Surrogate-model predictions for materials that may not exist (not first-principles results).

crystal  symmetry  system  theory  remark  result
tetragonal ScZr$_{2}$Al$_{2}$  P4/mbm  -  ML-r²SCAN  -  imaginary part of the dielectric function at 633 nm 13.1
monoclinic Rb$_{2}$Na$_{2}$V$_{2}$O$_{7}$  C2/m  -  ML-r²SCAN  -  m$_{e}$* (DOS) 8.2 mₑ
KFeZrO4  P63  -  ML-r2SCAN+U shifted to the HSE06 gap  -  n$_{⊥c}$ (λ = 589 nm) 1.85
monoclinic Ba$_{2}$Al$_{2}$ZnTe$_{3}$Se$_{5}$  Cc  Zn vacancy, at the defect's most favorable μ limit  ML-r2SCAN+rVV10 with HSE06 band edges  further charges may be stable  defect formation energy of the 0 charge state for E$_{F}$ at the valence band edge 1.18 eV
tetragonal Zr$_{4}$HfZn  I422  -  ML-r²SCAN  -  ρλ product along the best axis 14.0 ×10⁻¹⁶ Ω m²
triclinic La$_{2}$CrV(P$_{2}$O$_{7}$)$_{2}$  P1  -  ML-r2SCAN+U  -  energy separation to the next conduction band of the same spin 0.14 eV
tetragonal Ba$_{21}$Al$_{44}$Pd$_{5}$Ru$_{4}$  I4/m  -  ML-r²SCAN  -  imaginary dielectric function ε$_{2}$ (interband only) at 0.75 eV 36.3
orthorhombic Cd$_{3}$MnTe$_{4}$  Pmm2  -  ML-r2SCAN+rVV10  -  estimated smallest direct gap 1.47 eV